These calculated values have been blurred a little, so none is exact

{"compound": "sapphire (alumina)", "system": "Ge atom occupying an Al lattice site next to a La atom occupying an Al lattice site", "method": "approximate HSE06", "pairing energy (Ge_Al⁻ + La_Al⁰ -> (Ge_Al–La_Al)⁻, energy released on pairing) [eV]": 0.26}
{"compound": "ZrSiO4", "space_group": "I41/amd", "system": "N on O's site next to Y on Zr's site", "method": "approximate HSE06", "remark": "N_O–Y_Zr(+4) may not be converged; the host may rearrange around N_O–Y_Zr(+1); the host may rearrange around N_O–Y_Zr(+4)", "charge-state transition level (4+/+) referenced to the VBM [eV]": 1.67}
{"compound": "diamond cubic silicon", "space_group": "Fd3̄m", "system": "substitutional Ge impurity next to a substitutional N impurity", "method": "approximate HSE06", "pairing energy (neutral pair from neutral constituents, energy released on pairing) [eV]": 0.13}
{"compound": "2H-tungsten disulfide", "space_group": "P6₃/mmc", "system": "Cl atom occupying a S lattice site next to a Mo atom occupying a W lattice site", "method": "approximate HSE06", "charge-state transition level (+/0) under the CBM [eV]": 1.12}
{"compound": "c-indium oxide", "system": "C atom occupying an O lattice site next to a Zr atom occupying an In lattice site", "method": "approximate HSE06", "remark": "the host may rearrange around C_O–Zr_In(+5); C_O–Zr_In(+5) may not be converged; the host may rearrange around C_O(+4)", "pairing energy (C_O⁴⁺ + Zr_In⁺ -> (C_O–Zr_In)⁵⁺, energy released on pairing) [eV]": -1.94}
{"compound": "α-quartz silica", "system": "N atom occupying an O lattice site", "method": "approximate HSE06", "charge-state transition level (+/0) referenced to the VBM [eV]": 1.46}
{"compound": "β-gallium oxide", "system": "Fe atom occupying a Ga lattice site next to a S atom occupying an O lattice site", "method": "approximate HSE06", "remark": "Fe_Ga–S_O(+6) may not be converged; Fe_Ga–S_O(+5) may not be converged; the host may rearrange around Fe_Ga–S_O(+5); the host may rearrange around Fe_Ga–S_O(+6)", "charge-state transition level (6+/5+) referenced to the VBM [eV]": 0.64}
{"compound": "cubic yttrium oxide", "system": "Y vacancy next to H in an interstitial position", "method": "approximate HSE06", "pairing energy (Fermi energy at mid-gap, energy released on pairing) [eV]": 2.37}